Surrogate-model predictions for materials that may not exist.

According to ML-DFT-r2SCAN, orthorhombic Mo₅Ta₆Si (Cmmm) has a predicted bandgap energy of 0.00 eV.
According to ML-r²SCAN+rVV10, a triclinic MgLiK₃P₁₄(111̄) slab (P1) has a surface energy γ of 0.31 J/m².